formula	method	remark	E [GPa]
amorphous Cu84Y16 oxynitride with 8% N	ML-r²SCAN+rVV10	a learned potential made the glass	78
amorphous Ge13As8Te79	ML-r²SCAN+rVV10	a learned potential made the glass	19
(SiO2)0.635(B2O3)0.176(MgO)0.188 glass	ML-r²SCAN+rVV10	a learned potential made the glass	57
(Al2O3)0.96(La2O3)0.04 glass	ML-r²SCAN+rVV10	a learned potential made the glass	153
Al0.51Ca0.37Si0.12O1.052N0.215 glass	ML-r²SCAN+rVV10	a learned potential made the glass	108
(SnO2)0.936(Ga2O3)0.032(In2O3)0.032 glass	ML-r²SCAN+rVV10	a learned potential made the glass	128
Fe54Ni32Au14 glass	ML-DFT-r2SCAN	a learned potential made the glass; the modulus is about 15% above a fully relaxed glass's	119
Si57N43 glass (at.%, mass density 2.270 g cm⁻³)	ML-r²SCAN+rVV10	a learned potential made the glass	141
Co64Mg19B17 glass	ML-DFT-r2SCAN	a learned potential made the glass; the modulus is about 15% above a fully relaxed glass's	129
Sb20Se70S10 glass (at.%)	ML-r²SCAN+rVV10	a learned potential made the glass	16
amorphous Fe62B17Nb10Cr11	ML-DFT-r2SCAN	a learned potential made the glass; the modulus is about 15% above a fully relaxed glass's	158
(ZrO2)0.6(TiO2)0.347(Nb2O5)0.053 glass	ML-r²SCAN+rVV10	a learned potential made the glass	129
amorphous Zr20.9Y7.8Nb5.1O66.2	ML-r²SCAN+rVV10	a learned potential made the glass	127
(HfO2)0.49(MgO)0.26(ZrO2)0.25 glass	ML-r²SCAN+rVV10	a learned potential made the glass	142
W63Hf19Cu18 glass	ML-DFT-r2SCAN	a learned potential made the glass; the modulus is about 15% above a fully relaxed glass's	161
amorphous Fe69Nb31	ML-DFT-r2SCAN	a learned potential made the glass; the modulus is about 15% above a fully relaxed glass's	136
Ge36Se61S3 glass	ML-r²SCAN+rVV10	a learned potential made the glass	18
(ZnO)0.576(SnO2)0.325(In2O3)0.047(GeO2)0.052 glass	ML-r²SCAN+rVV10	a learned potential made the glass	108
Ta21C24N12H43 glass (mass density 2.696 g cm⁻³)	ML-r²SCAN+rVV10	a learned potential made the glass	308
amorphous Y55Ta35Ir10	ML-DFT-r2SCAN	a learned potential made the glass; the modulus is about 15% above a fully relaxed glass's	57
amorphous Hf49Mo46Y5 oxide	ML-r²SCAN+rVV10	a learned potential made the glass	79
amorphous Ge32Si18Sb9Te41	ML-r²SCAN+rVV10	a learned potential made the glass	33
Co63B11N5H21 glass (mass density 2.111 g cm⁻³)	ML-r²SCAN+rVV10	a learned potential made the glass	171
W13B87 glass (mass density 2.198 g cm⁻³)	ML-r²SCAN+rVV10	a learned potential made the glass	288
W61Co29Ta10 glass	ML-DFT-r2SCAN	a learned potential made the glass; the modulus is about 15% above a fully relaxed glass's	203
Si40B23C10N27 glass (at.%, mass density 2.808 g cm⁻³)	ML-r²SCAN+rVV10	a learned potential made the glass	232
Si0.92Al0.08O1.425N0.356 glass	ML-r²SCAN+rVV10	a learned potential made the glass	102
amorphous Hf81La12Ti7 oxide	ML-r²SCAN+rVV10	a learned potential made the glass	136
In5As29Se66 glass	ML-r²SCAN+rVV10	a learned potential made the glass	16
amorphous Ta71Fe12B5Ti12	ML-DFT-r2SCAN	a learned potential made the glass; the modulus is about 15% above a fully relaxed glass's	136
amorphous Na61Sr25Zr14 oxide	ML-r²SCAN+rVV10	a learned potential made the glass	47
(HfO2)0.773(Nb2O5)0.227 glass	ML-r²SCAN+rVV10	a learned potential made the glass	119